Surrogate-model predictions

ML-r2SCAN+rVV10 predicts that Be (0001) on LaRu2 (111) has a separation work of 2.6 J/m2.
ML-r2SCAN+rVV10 gives Co2MnAl (100) on SnSe2 (0001) (remark: this method failed a lab check: work of separation) a separation work of 2.45 J/m2.
ML-r2SCAN+rVV10 predicts that SrNbO3 (010) on Ca (110) has a separation work of 1.79 J/m2.
ML-r2SCAN+rVV10 gives ScGe (111) on BaMg2Sb2 (0001) (remark: this method failed a lab check: work of separation) a separation work of 1.01 J/m2.